Surrogate-model predictions (not simulated directly):

crystal & space group & method & hole mass [m_e] \\
\hline
hexagonal Cs$_{4}$PaAs$_{2}$Cl$_{15}$ & P6$_{2}$22 & ML-r²SCAN+rVV10 & 4.6 \\
rhombohedral ZrSc$_{2}$Nb$_{6}$V$_{3}$O$_{18}$ & R-3c & ML-r²SCAN+U & 5.3 \\
triclinic Sn$_{3}$VS$_{4}$F$_{3}$ & P1 & ML-r2SCAN & 1.20 \\
triclinic LiV$_{3}$S$_{6}$(TeS$_{3}$)$_{2}$ & P-1 & ML-r2SCAN & 3.4 \\
rhombohedral CsSrNbSe$_{4}$ & R3 & ML-r²SCAN+rVV10 & 1.76 \\
monoclinic Sr$_{11}$Y$_{7}$Ag$_{7}$Te$_{22}$Se$_{3}$ & P2$_{1}$/c & ML-r²SCAN+rVV10 & 0.53 \\
Mg4TeSe2S & I-42m & ML-r²SCAN+rVV10 & 1.28 \\
monoclinic C$_{4}$H$_{4}$BrCuO$_{4}$PS & P2$_{1}$/c & ML-r²SCAN+rVV10 & 5.2 \\
CsKRbCrBr6 & P-1 & ML-r²SCAN+U+rVV10 & 5.4 \\
monoclinic Zn$_{2}$BiPO$_{6}$ & C2/c & ML-r2SCAN & 2.92 \\
Rb2HI & R-3m & ML-r²SCAN+rVV10 & 7.8 \\
triclinic Co(H$_{3}$PO$_{4}$)$_{2}$(H$_{2}$PO$_{4}$)$_{2}$ & P-1 & ML-r²SCAN+U & 24.0 \\
monoclinic Ba$_{2}$Ca$_{3}$IBr$_{4}$F$_{5}$ & P2$_{1}$/c & ML-r²SCAN+rVV10 & 2.90 \\
BiPO4 & P-1 & ML-r2SCAN & 2.14 \\
monoclinic SbAlO$_{3}$ & P2$_{1}$/m & ML-r²SCAN+rVV10 & 1.22 \\
orthorhombic N$_{12}$H$_{24}$Al$_{3}$ & Fdd2 & ML-r²SCAN+rVV10 & 6.4 \\
LiSrAlF6 & P-31c & ML-r²SCAN+rVV10 & 18.9 \\
monoclinic Li$_{2}$VO$_{3}$ & P2$_{1}$ & ML-r²SCAN+U & 8.4 \\
monoclinic As$_{8}$H$_{5}$FO$_{4}$ & P2$_{1}$/m & ML-r²SCAN+rVV10 & 1.79 \\
triclinic C$_{16}$H$_{19}$SeO$_{3}$S & P1 & ML-r²SCAN+rVV10 & 9.5 \\
BaLaAsSe & R3m & ML-r²SCAN+rVV10 & 0.84 \\
monoclinic KNaNd$_{2}$Mo$_{4}$O$_{16}$ & C2/c & ML-r2SCAN & 5.6 \\
rhombohedral Na$_{3}$Tl$_{3}$SnO$_{8}$ & R-3m & ML-r2SCAN & 2.79 \\
Cd2ScAlS5 & Cmc21 & ML-r2SCAN & 1.31 \\
monoclinic Mo$_{11}$H$_{13}$FO$_{4}$ & C2 & ML-r²SCAN+rVV10 & 6.9 \\
orthorhombic C$_{7}$H$_{8}$N$_{4}$ & P2$_{1}$2$_{1}$2 & ML-r2SCAN & 6.2 \\
orthorhombic MgGaON & Pca2$_{1}$ & ML-r2SCAN & 1.70 \\
monoclinic AgIF$_{6}$ & P2$_{1}$ & ML-r²SCAN+U+rVV10 & 4.6 \\
tetragonal SrGaRhO$_{4}$ & P4$_{1}$22 & ML-r2SCAN & 4.5 \\
monoclinic Ba$_{3}$Sr$_{6}$Sc$_{2}$Sn$_{2}$Sb$_{8}$ & P2/c & ML-r²SCAN+rVV10 & 1.57 \\
orthorhombic Zr$_{3}$Ge$_{4}$SbF$_{23}$ & Cmc2$_{1}$ & ML-r²SCAN+rVV10 & 8.4 \\
rhombohedral BaCa$_{2}$V$_{2}$O$_{8}$ & R-3 & ML-r2SCAN & 4.7 \\